Fe2RhAg in Cm by ML-DFT (r2SCAN) -> ε2^inter(0.75 eV) 34.7